Output of a DFT surrogate for possibly hypothetical materials (not calculations):

## AuGeSe₂ (I4/mcm, #140)
ML-HSE06 results
predicted energy gap: 0.00 eV

## LaZnSiSb (P3̄m1, #164)
ML-HSE06 results
predicted energy gap: 0.00 eV

## Ce₁₀Mn₅C₃N₂ (R32, #155)
ML-HSE06 results
predicted energy gap: 0.00 eV

## MnP2S8 (P-1)
ML-HSE06 results
predicted energy gap: 1.07 eV

## PtV₁₅Te₈Bi₈ (P1, #1)
ML-HSE06 results
predicted energy gap: 0.14 eV

## KBiO(SO₄) (P1̄, #2)
ML-evGW0 results
predicted energy gap: 6.52 eV

## Rb₂Ca₂US₆ (C2/m, #12)
ML-HSE06 results
predicted energy gap: 2.44 eV

## CsMgGaTe₃ (Cmcm, #63)
ML-HSE06+D3 results
predicted energy gap: 1.12 eV

## Sr₂CoMnO₆ (I4/mmm, #139)
ML-HSE06 results
predicted energy gap: 0.00 eV

## Rb₅TlF₆ (C2/m, #12)
ML-HSE06 results
predicted energy gap: 6.12 eV

## Zn₂As₂S₇ (C2/c, #15)
ML-GW (G0W0 from r²SCAN) results
predicted energy gap: 3.12 eV

## KNa₂Sc₂TiSe₆ (C2/m, #12)
ML-HSE06 results
predicted energy gap: 1.76 eV